| Crystal | Functional | Remark | Estimated E_Tauc [eV] |
|---|---|---|---|
| non-crystalline (Zn₀.₆Ba₀.₄)O | ML-r2SCAN with HSE06's shift | a learned potential made the glass; this method failed a lab check | 2.98 |
| amorphous P91Ta9 oxide | ML-r2SCAN with HSE06's shift | a learned potential made the glass; this method failed a lab check | 5.76 |
| non-crystalline Te-As-Ge (18 at.% As and 7 at.% Ge, balance Te) | ML-r2SCAN with HSE06's shift | a learned potential made the glass; this method failed a lab check | 0.63 |
| non-crystalline Te-Se-Ga (20 at.% Se and 14 at.% Ga, balance Te) | ML-r2SCAN with HSE06's shift | a learned potential made the glass; this method failed a lab check | 0.65 |